amorphous Ge51Te33S16 by ML-r²SCAN+rVV10 (remark: a learned potential made the glass) -> E 32.2 GPa
amorphous Se38As37Te10Sb8Si7 by ML-r²SCAN+D3 (remark: a learned potential made the glass) -> energy of formation -0.05 eV/atom
Si12H16IFAs2Pd (P-1) by ML-r²SCAN+rVV10 -> formation energy from the elements -0.13 eV/atom
Mg6Ti5PbW4 (Cmmm) by ML-DFT (r2SCAN) -> incompressibility 85 GPa
Ag3Sn/SiGe(001) interface by ML-r²SCAN with HSE06 band edges (remark: this method failed a lab check) -> n-SBH 0.76 eV
amorphous Te50Ga26S24 by ML-r²SCAN with HSE06's shift (remark: a learned potential made the glass; this method failed a lab check) -> predicted Tauc-plot optical bandgap 0.75 eV
amorphous Ta2O5-ZrO2-TeO2 (molar ratio 49.3:31.3:19.4) by ML-DFT (r2SCAN) (remark: a learned potential made the glass) -> static relative permittivity 19.5
interface between Tl(0001) and monoclinic tungsten trioxide-structured WO3(−101) by ML-r²SCAN+rVV10 with HSE06 band edges -> n-SBH 0.07 eV
Al0.5Ga0.5As0.125P0.875/In0.1875Al0.1875Ga0.625P interface, strained to In0.3125Ga0.6875P (001) by ML-HSE06 with spin–orbit coupling (remark: this method failed a lab check) -> VBO (Al0.5Ga0.5As0.125P0.875 − In0.1875Al0.1875Ga0.625P) -0.07 eV
Co3Au gate electrode on a-HfO2 by ML-DFT (r2SCAN) (remark: a learned potential made the glass; this method failed a lab check) -> WF_eff 4.46 eV
(001)-oriented Cd(OH)F surface (P212121), from the bulk band edges by ML-r²SCAN+rVV10 -> ionization potential (IP) 6.99 eV
amorphous Hf93K7 oxide by ML-r²SCAN with HSE06's shift (remark: a learned potential made the glass; this method failed a lab check) -> predicted Tauc-plot optical bandgap 5.49 eV